Estimates, from a fitted model

<!-- Co<sub>6</sub>I<sub>2</sub>O<sub>5</sub> ML-estimated fundamental gap: 2.54 electron volts -->